ML-r2SCAN predicts that a-(SiO2)0.592(Y2O3)0.289(La2O3)0.12 (remark: a learned potential made the glass) has an estimated E_g including tail states of 4.53 eV.
ML-HSE06 with spin–orbit coupling predicts that an InxAl1−xAs (x = 0.25)/In0.6875Al0.25Ga0.0625As0.9375P0.0625 heterostructure on ZnS0.4375Te0.5625(001) (remark: this method failed a lab check) has a valence band discontinuity ΔE_v (positive if higher in In0.25Al0.75As) of -0.36 eV.
ML-r2SCAN+rVV10 predicts that a-Al2O3–La2O3 (82 mol% Al2O3, 18 mol% La2O3) (remark: a learned potential made the glass) has a Young's modulus of 125 GPa.
ML-r2SCAN+rVV10 on a learned potential's paths predicts that lanthanum interstitial migration in LaSe2S [Cmcm] (path: the easiest) has a migration barrier of 0.75 eV.
ML-r2SCAN gives LaBe2PN4 [I-42m] an optical permittivity ε_opt of 5.65.
ML-r2SCAN+rVV10 predicts that ZnInSn2As4 [I-42m] has a bulk modulus B_0 of 57 GPa.
ML-r2SCAN with HSE06 band edges gives MgLa on AlGaAs2(110) (remark: this method failed a lab check) an E_c − E_F at the interface of 0.75 eV.
ML-r2SCAN predicts that NbBi on an a-HfO2 substrate (remark: a learned potential made the glass; this method failed a lab check) has an effective work function (EWF) of 4.27 eV.
ML-HSEsol gives BeSi2BiSb4PO15 [P-1] an estimated E_gap of 4.47 eV.
ML-r2SCAN predicts that HgCd2O6 [Cmcm] has an orientation-averaged linear expansion coefficient α(300 K) of 11.1 ppm/°C.
ML-r2SCAN+rVV10 with HSE06 band edges gives orthorhombic LiB3O5 (100) on top of rhombohedral Bi2GeTe4 (0001) a valence band discontinuity ΔE_v (positive if higher in LiB3O5) of -4.36 eV.
ML-r2SCAN+rVV10 with HSE06 band edges predicts that hexagonal Ru (10-11) on top of hexagonal GaN (11-20) (remark: this method failed a lab check) has an E_c − E_F at the interface of 1.21 eV.